The numbers that follow are not calculations or measurements: all are machine-learned estimates of what the specified method would give. Some random noise has been added.

The ML-HSE06 prediction for the association energy (neutral pair from neutral constituents, positive = bound) of substitutional Nb on the Zn site neighboring substitutional Te on the S site in zinc blende ZnS is 0.38 eV.
For the neutral-pair binding energy for a complex of one palladium atom adsorbed on the sheet and selenium on the Mo sublattice at nearest-neighbour separation in ML molybdenum ditelluride, the ML-HSE06 value is 2.1 eV.
In this work, the complex binding energy (energy cost of separating the pair) for neutral defects for a tellurium–palladium defect pair (Te(Ge)–Pd(Ge)) in diamond-cubic Ge (Fd-3m, No. 227) at the ML-HSE06 level is 2.0 eV.
Q: What is the ML-r2SCAN interface segregation energy for the O_i defect at an interface site in the Hf3Ge2 (U3Si2 type)/silicon(001) stack (remark: an idealized interface)? A: -2.21 eV.
ML-r2SCAN | a single magnesium atom replacing Si sitting between the TiNi2Ga (relaxed from COD 1522461) film and the silicon(001) surface (remark: an idealized interface) | interfacial segregation energy (energy at the preferred interface site, taking the semiconductor interior as zero) | about -2.05 eV
